Estimated by a model fitted to DFT

crystal; method; remark; W_sep [J/m²]
Fm-3m Pb(100) on I41/a SrMoO4(001); estimated r2SCAN+rVV10; this method failed a lab check: work of separation; 0.36